Approximate values: calculated results with some random noise added.

System: interstitial Br at the Ge/Si₀.₂₅Ge₀.₇₅(001) interface (impurity sheet density 1.59×10¹⁴ cm⁻²) (remark: the alloy is an ordered stand-in); functional: approximate HSE06 hybrid DFT; interfacial interstitial energy relative to the main interface site: 0.0 eV.
What does approximate r2SCAN meta-GGA give for the relative energy (substituting for Si in atomic layer 3 of Si₀.₇₅Ge₀.₂₅, vs. main interface site) of beryllium occupying germanium or silicon sites at the interface of silicon grown on (001)-oriented Si₀.₇₅Ge₀.₂₅ (impurity sheet density 1.66×10¹⁴ cm⁻²) (remark: the alloy is an ordered stand-in)? -0.02 eV.
Applied to an interstitial fluorine atom at the interface of AlN grown on (0001)-oriented GaN (impurity sheet density 2.85×10¹⁴ cm⁻²), approximate r2SCAN meta-GGA gives the interfacial interstitial energy relative to the main interface site as 0.02 eV.
Approximate HSE06 hybrid DFT puts the energy on the As site in the first atomic layer of GaAs relative to the main interface site for Al₀.₅Ga₀.₅As on (001) GaAs with Se substitution for As at the interface (impurity sheet density 1.56×10¹⁴ cm⁻²) at about 0.0 eV.
At the approximate HSE06 hybrid DFT level, the energy with respect to the main interfacial site when replacing Ge in the germanium interior for a substitutional Se impurity (Ge or Si site) at the Ge-on-Si(111) interface (impurity sheet density 1.95×10¹⁴ cm⁻²) is 0.1 eV.
Question: For P in place of Ge or Si at the interface of Si0.5Ge0.5 on Si(111) (1.95×10¹⁴ per cm²) (remark: the alloy is an ordered stand-in), what is the E_rel (substitutional, Si atomic layer 2, main interface site = 0) in approximate HSE06 hybrid DFT? Answer: 0.06 eV.
